{"compound": "ScRh in contact with InAs(001)", "method": "ML-DFT (r2SCAN)", "γ_int [J/m^2]": 0.35}
{"compound": "ZrNi₂Ga in contact with β-Ga₂O₃(-201)", "method": "ML-DFT (r2SCAN)", "γ_int [J/m^2]": -0.88}
{"compound": "TiH₂ in contact with α-Ga₂O₃(0001)", "method": "ML-DFT (r2SCAN)", "γ_int [J/m^2]": -2.49}
{"compound": "Rh₂P in contact with In₂AsP(001)", "method": "ML-DFT (r2SCAN)", "γ_int [J/m^2]": 0.90}
{"compound": "RuB2 on H-terminated diamond(111)", "method": "ML-DFT (r2SCAN)", "γ_int [J/m^2]": 1.36}
{"compound": "TiZn3 on AlSb(110)", "method": "ML-DFT (r2SCAN)", "γ_int [J/m^2]": 0.77}
{"compound": "NbAu₂ in contact with CdS(10-10)", "method": "ML-DFT (r2SCAN)", "γ_int [J/m^2]": 0.90}
{"compound": "Cr₃Ga in contact with Ga₂AsP(110)", "method": "ML-DFT (r2SCAN)", "γ_int [J/m^2]": 1.62}
{"compound": "Pd3Sn on 4H-SiC(000-1)", "method": "ML-DFT (r2SCAN)", "γ_int [J/m^2]": 0.99}
{"compound": "Nb₃Ge in contact with GaAs(110)", "method": "ML-DFT (r2SCAN)", "γ_int [J/m^2]": 0.64}
{"compound": "ZrMo₂ in contact with O-terminated diamond(001)", "method": "ML-DFT (r2SCAN)", "γ_int [J/m^2]": -4.32}
{"compound": "Y₅Sn₃ in contact with AlGaAs₂(001)", "method": "ML-DFT (r2SCAN)", "γ_int [J/m^2]": -0.77}
{"compound": "Hf₅Si₃ in contact with SiGe(001)", "method": "ML-DFT (r2SCAN)", "γ_int [J/m^2]": 0.94}
{"compound": "Nb2Se3 on BP(001)", "method": "ML-DFT (r2SCAN)", "γ_int [J/m^2]": 1.30}
{"compound": "TaB2 on ZnO(000-1)", "method": "ML-DFT (r2SCAN)", "γ_int [J/m^2]": -1.10}
{"compound": "ZrMo₂ in contact with Si(001), with Sr segregation", "method": "ML-DFT (r2SCAN)", "γ_int [J/m^2]": -0.02}
{"compound": "MgEr in contact with diamond(111)", "method": "ML-DFT (r2SCAN)", "γ_int [J/m^2]": 2.10}
{"compound": "Nb₅Te₄ in contact with Si(111), with F segregation", "method": "ML-DFT (r2SCAN)", "γ_int [J/m^2]": -0.67}
{"compound": "ZrCu₅ in contact with InAlP₂(110)", "method": "ML-DFT (r2SCAN)", "γ_int [J/m^2]": 0.46}
{"compound": "Pd₅B₂ in contact with InP(001)", "method": "ML-DFT (r2SCAN)", "γ_int [J/m^2]": 0.43}
{"compound": "PdGa in contact with SiGe(110)", "method": "ML-DFT (r2SCAN)", "γ_int [J/m^2]": 0.84}
{"compound": "Ir on 6H-SiC(000-1)", "method": "ML-DFT (r2SCAN)", "γ_int [J/m^2]": 0.33}
{"compound": "ScPd₂Ga in contact with AlGaSb₂(001)", "method": "ML-DFT (r2SCAN)", "γ_int [J/m^2]": 0.44}
{"compound": "Cu in contact with InGaAs₂(001)", "method": "ML-DFT (r2SCAN)", "γ_int [J/m^2]": 1.04}
{"compound": "Ti₅Sn₃ in contact with Ga₂AsP(001)", "method": "ML-DFT (r2SCAN)", "γ_int [J/m^2]": -0.19}
{"compound": "AuGa₂ in contact with O-terminated diamond(001)", "method": "ML-DFT (r2SCAN)", "γ_int [J/m^2]": -2.21}
{"compound": "LaZn in contact with InAs(001)", "method": "ML-DFT (r2SCAN)", "γ_int [J/m^2]": -1.80}
{"compound": "IrO₂ in contact with Ge(001)", "method": "ML-DFT (r2SCAN)", "γ_int [J/m^2]": -1.27}
{"compound": "Au3Cu on In2AsP(110)", "method": "ML-DFT (r2SCAN)", "γ_int [J/m^2]": 0.51}
{"compound": "MgIn in contact with Si(111), with Pt segregation", "method": "ML-DFT (r2SCAN)", "γ_int [J/m^2]": -0.08}
{"compound": "LaIr5 on Ge(001)", "method": "ML-DFT (r2SCAN)", "γ_int [J/m^2]": -0.75}
{"compound": "LaSi in contact with Ga₂AsP(110)", "method": "ML-DFT (r2SCAN)", "γ_int [J/m^2]": -0.60}